Surrogate-model predictions

Pm-3m TiRu(110) on P63/mmc TaS2(0001) by ML-r²SCAN+rVV10 -> work of interfacial separation 2.64 J m-2
Sr2PdO3(001) [Immm]/RuGe(100) [P2_13] junction by ML-r²SCAN+rVV10 -> work of interfacial separation 0.87 J m-2
Co2B(101) [I4/mcm]/CoSn2(101) [I4/mcm] junction by ML-r²SCAN+rVV10 -> work of interfacial separation 2.89 J m-2
Cu3Au(111) on BaO-ended BaZrO3(001) (cubic perovskite structure) by ML-r²SCAN+rVV10 (remark: this method failed a lab check: a work of adhesion's change between two substrates) -> work of separation (WoS) 0.93 J m-2